# ML estimates for known or invented materials (not calculations)

With ML-r²SCAN, we obtain for CuZn$_{19}$SnTi$_{19}$N$_{40}$ (P1, No. 1) an energetic preference for ferromagnetism over the lowest-lying alternative ordering of 0 meV per magnetic atom. With ML-r²SCAN, we obtain for Sc$_4$NSeS$_2$ (P2/m, No. 10) a reflectivity at the dip wavelength of 17.1 %. With ML-r²SCAN, we obtain for Sr$_2$NiCu$_6$Au (C2/m, No. 12) a spectral width of the indefinite-permittivity range of 0.000 eV. Calculations on Ag$_2$MnP$_2$S$_6$ (C2/c, No. 15) with ML-r²SCAN+rVV10 and HSE06 yield a maximum polar-mode LO frequency ω$_{LO}$ of 592 1/cm. Calculations on Ca$_7$V$_3$N$_9$ (P$\bar{1}$, No. 2) with ML-r²SCAN yield an electron DOS effective mass of 3.0 m_0. Calculations on terbium at the francium position in Fr1 S2 Sc1 (R-3m) with ML-r²SCAN+rVV10 with HSE06 band edges (remark: further charges may be stable; 4f levels left out) yield a (0/+) level's depth below the conduction band minimum of 0.10 eV. Calculations on Ta$_2$Ag$_3$ (I4/mmm, No. 139) with ML-r²SCAN yield a bare conduction-electron plasma energy E$_p$ of 5.50 eV. Calculations on NaCaAlN$_2$ (P2$_1$/c, No. 14) with ML-r²SCAN yield a hydrostatic pressure coefficient of the energy gap of 70 meV/GPa.